Estimates from a network trained on simulations for possibly hypothetical materials

Formula	Symmetry	System	Theory	Remark	Result
InMoN2(40-3) surface	C2/m, No. 12	-	ML-r2SCAN+rVV10	-	surface energy 0.89 J/m2
Ca2ZrO4	Pbam, No. 55	Al_Zr	ML-r2SCAN with HSE06 band edges	further charges may be stable	transition level above valence band (0/-1) 1.25 eV
NiAl(110) on NaCl(110)	-	-	ML-r2SCAN+rVV10 with HSE06 band edges	-	electron barrier 3.05 eV
trigonal TiS2(0001) grown on orthorhombic Cr3C2(001)	-	-	ML-r2SCAN+rVV10	this method failed a lab check	work of separation 2.23 J/m²
crystalline NbAlN2 on amorphous HfO2 with 2 O/nm² between them	-	-	ML-r²SCAN	a learned potential made the glass	unrelaxed work of separation 4.08 J/m²
glassy Ge10Si34Se56 (at.%)	-	-	ML-r2SCAN with HSE06's shift	a learned potential made the glass; this method failed a lab check	estimated Tauc gap 1.93 eV
amorphous As52W21Ge17Zn10 oxide	-	-	ML-r2SCAN+rVV10	a learned potential made the glass	density 4.59 g/cm³
Pd3P8Ga	Pm-3m, No. 221	-	ML-r²SCAN	-	formation energy -0.24 eV/atom
Li5Sr2Mg2O2F9(100) surface	P21/m, No. 11	from the bulk band edges	ML-r²SCAN	-	ionization potential 4.96 eV
1L ZrNCl contacted by TaN(100)	-	-	ML-r2SCAN+rVV10 with HSE06 band edges	this method failed a lab check	electron barrier -0.20 eV
Cs4Pb4(AsO3)3(AlO3)	R3, No. 146	-	ML-r²SCAN	-	bulk modulus 22.4 GPa
Y2In–SiGe(110) interface	-	-	ML-r²SCAN	-	interface energy -0.81 J/m²
glassy Co55Si17B11P17 (at.%)	-	-	ML-r²SCAN	a learned potential made the glass; the modulus is about 15% above a fully relaxed glass's	Young's modulus 183 GPa
AsSi7	Fm-3m, No. 225	-	ML-GGA-PBEsol	-	resistivity at 300 K 19.7 μΩ cm
tetragonal SrO2(001) grown on SiO2(100) [P41212]	-	-	ML-r2SCAN+rVV10	this method failed a lab check	work of separation 1.72 J/m²
CaCu3Hf4O12	P-3	-	ML-r²SCAN	without LO-TO splitting	highest zone-center phonon 743 cm-1
CoSiSe3	P-31m	-	ML-HSE06	-	estimated band gap 1.44 eV
cubic YB12(111)/cubic GaP(110) stack	-	-	ML-r2SCAN+rVV10 with HSE06 band edges	this method failed a lab check	electron barrier 0.87 eV
NiRh4Zn2In	P4/mmm, No. 123	-	ML-r²SCAN	-	plasma frequency 4.64 eV
amorphous Hf44Y29Al27 oxide	-	-	ML-r2SCAN with HSE06's shift	a learned potential made the glass; this method failed a lab check	estimated Tauc gap 5.64 eV
K3FeO3	C2/m, No. 12	-	ML-r2SCAN+U and HSE06	-	static dielectric constant 8.5
LaBi2TaO7	Imma	-	ML-r2SCANh	without LO-TO splitting	highest zone-center phonon 784 cm-1
1L GaTe contacted by CoSi2(111)	-	-	ML-r2SCAN+rVV10 with HSE06 band edges	this method failed a lab check	electron barrier 1.27 eV
WIr3–c-BN(110) interface	-	-	ML-r²SCAN	-	interface energy 4.45 J/m²